formula & space group & case & theory & VBM depth below vacuum [eV] \\
\hline
SrSeF(311) & Cmce & - & ML-r2SCAN+rVV10 & 4.12 \\
CWO4 & P-1 & (1-11) surface & ML-DFT-r2SCAN & 6.40 \\
ZnZrO$_3$(10$\bar{1}$4) & R$\bar{3}$ & - & ML-DFT-r2SCAN & 6.92 \\
Gd$_7$YGa$_8$O$_{24}$(11$\bar{2}$) & Cm & - & ML-DFT-PBEsol & 6.23 \\
YLu$_7$Hf$_4$Se$_4$O$_{16}$(10$\bar{3}$) & C2/m & - & ML-DFT-r2SCAN & 5.11 \\
Mn(N$_2$H$_4$)(TeO$_4$) & Pccn & (101) surface plane & ML-DFT-r2SCAN & 4.47 \\
Tl$_2$Y$_4$Ga$_4$Se$_{19}$(101) & P$\bar{4}$ & - & ML-DFT-r2SCAN & 5.30 \\
Ti$_2$Ta$_2$O$_9$(110) & P2/m & - & ML-DFT-r2SCAN & 7.45 \\
CaCdTe$_2$(102) & I$\bar{4}$2d & - & ML-DFT-r2SCAN & 5.62 \\
Bi$_2$HgSe$_4$(111) & Fd$\bar{3}$m & - & ML-DFT-r2SCAN & 4.95 \\
InB4As5 & I-4 & (120) surface & ML-DFT-r2SCAN & 5.16 \\
BeGe$_2$O$_4$(010) & Pnma & - & ML-r2SCAN+U & 6.50 \\
FrAc$_2$SbTe$_2$(01$\bar{1}$2) & P$\bar{3}$m1 & - & ML-DFT-r2SCAN & 3.92 \\
MgGa$_6$SiAs$_8$(110) & F$\bar{4}$3m & - & ML-DFT-r2SCAN & 5.15 \\
TlSbO$_2$(102) & P2$_1$ & - & ML-DFT-r2SCAN & 5.03 \\
NbReO6 & P-421m & (001) surface & ML-r2SCAN+rVV10 & 8.31 \\